A fitted model's guesses for possibly hypothetical materials.

ML-r²SCAN predicts that Pr<sub>4</sub>O<sub>8</sub>AsCl (P4<sub>2</sub>/m, #84) has an electron mass (along c) of 0.67 m_e.